Rough figures, taken from calculations and perturbed at random

approximate HSE06 hybrid DFT predicts that C on N's site next to interstitial Li in wurtzite GaN (space group P63mc) has a donor level (0/+1) above E_v of -0.06 eV. approximate HSE06 hybrid DFT predicts that a defect pair of an Y dopant on an Al site and a F dopant on an O site (YAl–FO) in α-Al₂O₃ (space group R3̄c) has a transition level (-1/+1) above E_v of 6.84 eV.